Machine-learning estimates, not calculations

| formula | system | functional | pair binding energy at total charge 0 [eV] |
|---|---|---|---|
| cubic CaF2 | K interstitial beside a Ca vacancy | ML-HSE06 | 1.83 |